Surrogate-model predictions

With surrogate hybrid DFT (HSE06), we obtain for the N$_{O}$-Cu$_{i}$ associate in HfO$_{2}$ (hafnium oxide) [Pca2$_{1}$] a binding energy (positive if they attract) (N_O(+3) + Cu_i(+2) → N_O–Cu_i(+5)) of -0.8 eV.